## SrMg₇Cu₆Pd [Cmmm]
ML-r²SCAN results
unscreened plasma energy (minimum over polarisation directions): 4.79 eV

## ZrTiCrIn₃Ni₂ [Fdd2]
ML-r²SCAN results
unscreened plasma energy (minimum over polarisation directions): 1.59 eV

## Zr₂TiAlO [P4/mmm]
ML-r²SCAN results
unscreened plasma energy (minimum over polarisation directions): 2.91 eV

## CuTe (copper monotelluride) [R3m]
ML-r²SCAN results
unscreened plasma energy (minimum over polarisation directions): 3.62 eV

## LaCu₂Ge₂ [P4/nmm]
ML-r²SCAN results
unscreened plasma energy (minimum over polarisation directions): 3.75 eV

## PrCu₂Sn₂ [P4/nmm]
ML-r²SCAN results
unscreened plasma energy (minimum over polarisation directions): 3.89 eV

## Be₂Ge₃ [Pnma]
ML-r²SCAN results
unscreened plasma energy (minimum over polarisation directions): 1.10 eV

## Mo₈Si₁₅ [C2/m]
ML-r²SCAN results
unscreened plasma energy (minimum over polarisation directions): 1.56 eV

## Ni₅AlSi₂ [Pbcn]
ML-r²SCAN results
unscreened plasma energy (minimum over polarisation directions): 3.47 eV

## LaIrNbRu₂ [I4̄m2]
ML-r²SCAN results
unscreened plasma energy (minimum over polarisation directions): 3.40 eV

## Sc₅Rh₄Ag [P4/mmm]
ML-r²SCAN results
unscreened plasma energy (minimum over polarisation directions): 3.89 eV

## Y₅Al₄In₅Ga₆Fe₇ [P4/mmm]
ML-r²SCAN results
unscreened plasma energy (minimum over polarisation directions): 1.53 eV